Learned estimates of DFT results for known or invented materials (not simulated directly).

- C8H24N4P4 (P1): ML-r2SCAN+rVV10 mh* 2.66 m_e
- Bi2 O1 S2 (P4/nmm), F_{S} defect: ML-hybrid DFT (HSE06) (remark: further charges may be stable) E(+/0) - E_VBM 1.28 eV
- (111)-oriented K1 Li4 Mo2 Na1 O7 surface (Cm): ML-DFT (r2SCAN) γ_surf 0.79 J m-2
- Ir1 Li3 Na1 O6 (R3̄c): ML-hybrid DFT (HSE06) predicted energy band gap 0.80 eV